Estimates, from a fitted model

For each compound: ML-estimated thermal conductivity λ [W/(m K)]; ML-estimated volume per atom [Å³]; ML-estimated formation enthalpy [eV/atom]; ML-estimated Debye characteristic temperature [kelvin]
TiPRh | 8.7, 13.7, -1.2, 493
CuDyBr2O | 1.05, 21, -2.1, 191
Fe1.9Mg0.1SiO4 | 2.96, 10.8, -2.2, 521
Li0.25Na0.75AsSe2 | 0.79, 25, -0.61, 190
KSbTe2 (#225) | 0.79, 35, -0.56, 165
AgSe3 | 0.488, 25, -0.01, 164
LiY0.9Lu0.1H4 | 3.44, 9.5, -0.58, 547
CdS0.01O0.99 | 6.9, 13.0, -1.3, 346